ML estimates for known or invented materials:

We ran ML-r2SCAN with HSE06's shift on amorphous Ge28Sb25Nb14S33 (remark: a learned potential made the glass; this method failed a lab check) and found that its predicted Tauc optical gap is 0.77 eV.
When Pnnm CuSe2(010) on P63/mmc SrCuAs(11-20) is calculated with ML-r2SCAN+rVV10 with HSE06 band edges (remark: this method failed a lab check), the E_c − E_F at the interface is 0.61 eV.